Predictions of a model fitted to DFT:

| Crystal | Theory | Remark | W_sep [J/m^2] |
|---|---|---|---|
| R32 Ni3S2(10-11) on Pnma Sr3SiO(100) | ML-r²SCAN+rVV10 | this method failed a lab check | 1.54 |
| cubic IrP3 (100) with an orthorhombic CrB (010) overlayer | ML-r²SCAN+rVV10 | this method failed a lab check | 3.61 |
| orthorhombic P (010) with a trigonal TiS2 (0001) overlayer | ML-r²SCAN+rVV10 | this method failed a lab check | 0.37 |
| rhombohedral HgIn (01-12) with a rock-salt MgO (100) overlayer | ML-r²SCAN+rVV10 | this method failed a lab check | 0.53 |